Output of a DFT surrogate for materials that may not exist (not simulated directly)

- melt-quenched amorphous In₀.₄₄Si₀.₂₅Hf₀.₂₅Ge₀.₀₆O₁.₇₈: ML-r2SCAN+rVV10 (remark: a learned potential made the glass) mass density ρm 6.23 g/cm3